# Values estimated by a neural network for real and hypothetical materials

Calculations on the (201) surface of CoInSn2Te [P4/mmm] with ML-r2SCAN+rVV10 yield a surface energy of 0.8 J/m2.
Calculations on a (111)-oriented surface of CrFe11Ni3N3 [Cm, no. 8] with ML-r²SCAN yield a surface energy of 2.1 J/m2.
Calculations on a (10-1)-oriented surface of YTiNbO6 [Cm, no. 8] with ML-r²SCAN yield a surface energy of 1.0 J/m2.
Calculations on a (101)-oriented surface of Ga2Al2GeSb2Te [P2_12_12, no. 18] with ML-r2SCAN+rVV10 yield a surface energy of 0.8 J/m2.
Calculations on a (001)-oriented surface of HoPtAl [Pnma, no. 62] with ML-r²SCAN yield a surface energy of 1.6 J/m2.
Calculations on a (01-12)-oriented surface of KAu31S16 [R-3m, no. 166] with ML-r²SCAN yield a surface energy of 0.4 J/m2.
Calculations on the (0001) surface of O3Sb4Ge2 [P31m] with ML-r2SCAN+rVV10 yield a surface energy of 0.2 J/m2.
Calculations on a (210)-oriented surface of ordered Ge0.1Si0.9 [P-4, no. 81] with ML-r2SCAN+rVV10 yield a surface energy of 1.7 J/m2.
With ML-r²SCAN, we obtain for the (010) surface of Zr7Ti14Be17Pd2 [Pmmn] a surface energy of 2.2 J/m2.
Calculations on a (11-24)-oriented surface of LiSr2CaSnBi [P3m1, no. 156] with ML-r²SCAN yield a surface energy of 0.7 J/m2.
With ML-r²SCAN, we obtain for a (0001)-oriented surface of LaGaY [P3m1, no. 156] a surface energy of 0.9 J/m2.
Calculations on a (20-1)-oriented surface of Pt5Te6 [C2/m, no. 12] with ML-r2SCAN+D4 yield a surface energy of 0.3 J/m2.